Q: What does ML-r2SCAN+rVV10 give for K3BiO3 (I-43m)?
A: The conduction-band effective mass is 3 m0.